All results below come from a machine-learned surrogate that estimates what the named method would give; none is a calculation or measurement. Some random noise has been added.

The surrogate r2SCAN number for the segregation energy per dopant atom of an extra Sc atom between lattice sites at the interface of Bi on Si(001) (remark: an idealized interface) is -1.12 eV.
Density functional theory with surrogate r2SCAN+rVV10 puts the interfacial work of separation (both surfaces relaxed, impurity retained by the one that binds it more strongly) for Mo(110) on KCl(001) (rock salt structure) with 9.8 atoms of C per square nanometre where the two meet (remark: this method failed a lab check: a work of adhesion's change between two substrates) at 0.5 J/m².
For the complex binding energy (sum of the two neutral formation energies minus that of the neutral pair) for a defect pair in monolayer MoTe2 with a single F adatom next to one N atom in place of a host Mo atom, the surrogate HSE06 value is 1.65 eV.
The total binding energy that surrogate HSE06 assigns to the vacancy-dopant cluster Se3SbV in Ge (Fd-3m) (remark: all defects neutral) is about 8.21 eV.
